Machine-learning estimates, not calculations

| crystal | symmetry | case | method | remark | result |
|---|---|---|---|---|---|
| Hf0.5Zr0.5O2 in hafnia's polar orthorhombic form, with Hf and Zr in alternate (001) planes | - | complex of Mg replacing a Hf atom and Ta on the Zr site | ML-estimated HSE06 | shallow levels aren't counted | transition level above valence band (-3/-5) 5.48 eV |
| Si2N2O | Cmc21 | P on Si's site next to interstitial vanadium (V, which isn't a vacancy) | ML-estimated HSE06 | shallow levels aren't counted | (2+/3+) triple donor level above the valence band 1.52 eV |
| monoclinic ZrO2 | - | complex of one As atom in place of a host O atom and Sc substituting for Zr at nearest-neighbour separation | ML-estimated HSE06 | shallow levels aren't counted | transition level above valence band (0/-2) 2.78 eV |
| wurtzite GaN | - | Si on the N sublattice as a nearest neighbour of the N monovacancy | ML-HSE06 | shallow levels aren't counted | transition level above valence band (+2/+1) 0.92 eV |
| 2H-MoS2 | P63/mmc | single Ag atom replacing Mo and the Cl-on-S substitution side by side | ML-HSE06 | shallow levels aren't counted | transition level above valence band (0/-1) 0.47 eV |
| monoclinic HfO2 | P21/c | one K atom in an interstitial position directly beside substitutional N on the O site | ML-predicted HSE06 | shallow levels aren't counted | transition level above valence band (+2/0) 1.51 eV |
| c-In2O3 | - | Mg on In's site next to interstitial Mn | ML-estimated HSE06 | shallow levels aren't counted | ε(+2/+1) above the valence band maximum 1.87 eV |
| periclase (MgO) | - | B atom occupying a Mg site paired with interstitial N | surrogate HSE06 | shallow levels aren't counted | ε(+3/+2) referenced to the valence band edge 0.97 eV |
| rhombohedral LaAlO3 | - | complex of substitutional silicon on the aluminum sublattice and a manganese interstitial | ML-estimated HSE06 | shallow levels aren't counted | transition level for +5/+4 relative to the VBM 0.86 eV |
| cubic BAs | F-43m | arsenic atom occupying a boron site paired with molybdenum substituting for boron | ML-estimated HSE06 | shallow levels aren't counted | ε(+3/+2) referenced to the valence band edge 0.21 eV |
| C-type Sc2O3 | - | complex of a Sn_Sc substitution and a Cr atom at an interstitial site | estimated HSE06 | shallow levels aren't counted | position of the 0/-1 level above the VBM 4.6 eV |
| hafnon, HfSiO4 | - | substitutional Ge on the Hf site as a nearest neighbour of one Na atom in place of a host Hf atom | ML-HSE06 | shallow levels aren't counted | transition level above valence band (-3/-5) 5.86 eV |